| Formula | Space group | System | Theory | Remark | Result |
|---|---|---|---|---|---|
| fcc Al(111)/tetragonal BaHI(001) interface | - | - | ML-r²SCAN+rVV10 | this method failed a lab check | work per unit area to separate the interface into two free surfaces 0.3 J m-2 |
| Zn2S3 | Pmn21 | temperature: 300 | ML-r²SCAN+rVV10 | - | average lattice thermal conductivity κ_L at 300 K without isotope scattering (Boltzmann transport equation, r2SCAN) 10 W/m·K |
| Cs2K4RbTl7Cl22 | C2/m | - | ML-r²SCAN+rVV10 | - | estimated band gap E_g 1.4 eV |
| a-(ZnO)0.377(HfO2)0.366(SrO)0.209(La2O3)0.047 | - | - | ML-r2SCAN | a learned potential made the glass | dielectric constant κ (static) 17 |
| CsTlHgBr4 | P21/m | (001) surface | ML-r²SCAN+rVV10 | - | ionization potential (IP) 6.1 eV |
| Mn2RhAl | I4/mmm | - | ML-r2SCAN | - | estimated band gap E_g 0.0 eV |
| V5MoSb2 | P-4m2 | (112) surface | ML-r2SCAN | - | surface energy per unit area 2.2 J m-2 |
| LaScZn2Ga2O8 | R3m | O monovacancy (V_O), at the chemical potential limit most favorable to the defect | ML-r²SCAN with HSE06 band edges | further charges may be stable | formation energy ΔE_f with the Fermi level at the center of the bandgap -0.1 eV |
| Sr4As2Te | I-42d | - | ML-r²SCAN+rVV10 | - | electron band mass 0.8 mₑ |
| AlHfNbO6 | P42nm | - | ML-r2SCAN | - | effective mass of holes 1.9 mₑ |
| ZrFe2 | Fd-3m | Fe and Zr on each other's sites, charge: 0 | ML-r2SCAN | - | energy cost of swapping two nearby atoms 2.0 eV |
| HfCu3 | P63/mmc | (0001) surface | an ML model of the study of adsorption in HSE06+D4 (starting from r²SCAN's structures) | - | ΔE_ads(CO) at the HSE06-D4 level -1.9 eV |
| Ba3SrBe3B4O13 | P1 | (11-1) surface, from the bulk band edges | ML-r2SCAN | - | ionization potential (IP) 5.6 eV |
| Zn2SnSiAs4 | I-4 | - | ML-r²SCAN, quasi-harmonic to first order | - | α_V/3 at 300 K (r2SCAN) 7 ppm/K |
| InNbBO3N | Pbcm | - | ML-r2SCAN | - | formation energy per atom -2.0 eV atom⁻¹ |
| Ra2TiO4 | I4/mmm | - | ML-r2SCAN | - | average lattice thermal conductivity κ_L at 300 K without isotope scattering (Boltzmann transport equation, r2SCAN) 4 W/m·K |
| AcTcCl | P4/nmm | - | ML-rev-vdW-DF2 | - | estimated band gap E_g 0.0 eV |
| BiAlxSc1−xO3 (x = 0.25)/KNbxSb1−xO3 (x = 0.5) heterostructure, strained to SrZr0.25Ti0.75O3 (001) | - | - | an ML model of a dielectric-dependent hybrid + SOC | this method failed a lab check | valence band step from KNb0.5Sb0.5O3 to BiAl0.25Sc0.75O3 1.2 eV |
| AlSb/In0.8125Ga0.1875As0.5Sb0.5 heterostructure, strained to In0.25Al0.75As (001) | - | - | ML-HSE06 + SOC | this method failed a lab check | conduction band step from AlSb to In0.8125Ga0.1875As0.5Sb0.5 -0.5 eV |
| Fe2PdSn | Fm-3m | (210) surface | ML-r²SCAN+rVV10 | - | work function 4.4 eV |
| UTiO5 | C2/c | - | ML-r2SCAN | - | estimated band gap E_g 2.1 eV |
| hexagonal ScAl3C3(10-10)/hexagonal CuS(0001) interface | - | - | ML-r²SCAN+rVV10 | this method failed a lab check | work per unit area to separate the interface into two free surfaces 1.7 J m-2 |
| Sc6TeSe3S2 | C2/m | - | ML-HSE06 | - | estimated band gap E_g 0.0 eV |
| RbCu2S3 | C2/m | (001) surface | ML-r2SCAN | - | surface energy per unit area 0.2 J m-2 |